Estimates for ideal, clean interfaces

Crystal, Theory, Remark, Ideal work of separation [J m⁻²]
PbF2(111) [Fm-3m]/ZnTe(111)A [F-43m] interface, ML-r2SCAN+rVV10, -, 0.69
NdHg(111) [Pm-3m]/CoAl(100) [Pm-3m] interface, ML-r2SCAN+rVV10, -, 3.66
P63/mmc Nd(0001) on Pm-3m NiAl(111), ML-r2SCAN+rVV10, -, 3.23
Fm-3m ScN(100) on Fm-3m CaTe(100), ML-r2SCAN+rVV10, -, 0.43
Zr5Si3(10-10) [P6_3/mcm]/LaZn(100) [Pm-3m] interface, ML-r2SCAN+rVV10, -, 2.9
MnPt(110) [P4/mmm]/YMg(111) [Pm-3m] interface, ML-r2SCAN+rVV10, -, 2.99
Ge2As2Te5(0001) [P-3m1]/RuAl2(001) [Fddd] interface, ML-r2SCAN+rVV10, -, 1.17
BaGeO3(001) [P2_12_12_1]/SrNb2O6(101) [P2_1/c] interface, ML-r2SCAN+rVV10, -, 0.79
Ir2Si(010) [Pnma]/Cr3C(011) [Pnma] interface, ML-r2SCAN+rVV10, -, 5.21
PdGa(100) [P2_13]/ZrO2(001) [P4_2/nmc] interface, ML-r2SCAN+rVV10, this method failed a lab check: work of separation, 1.01
Pt(001) on top of Mo2N(100) (anti-anatase structure), ML-r2SCAN+rVV10, "this method has passed no lab check, and failed one on pairs that react", 4.28
VIr3(100) [Pm-3m]/Cu2ZnSiTe4(001) [I-42m] interface, ML-r2SCAN+rVV10, this method failed a lab check: work of separation, 2.66
ScTe(10-13) [P6_3/mmc]/Li(110) [Im-3m] interface, ML-r2SCAN+rVV10, -, 1.02
Y2C(0001) [R-3m]/ErAuSn(110) [F-43m] interface, ML-r2SCAN+rVV10, this method failed a lab check: work of separation, 2.41
NbGa3(112) [I4/mmm]/NaRhO2(0001) [R-3m] interface, ML-r2SCAN+rVV10, this method failed a lab check: work of separation, 0.8
WN(0001) [P-6m2]/Co2MnSi(111) [Fm-3m] interface, ML-r2SCAN+rVV10, -, 5.79